Surrogate-model predictions

We ran estimated HSE06 on Ti(i) carrying total charge +4 in SiC (4H) and found that its diffusion barrier is 2.84 eV.